Approximate values from a learned model (not first-principles results):

Crystal; Symmetry; Functional; Result
RuNO3; Pnma; ML-r2SCAN; arithmetic mean of the phonon frequencies 501 cm-1
Re2TcI9; P21/m; ML-r²SCAN+rVV10; estimated minimum direct band gap with spin-orbit coupling 0.77 eV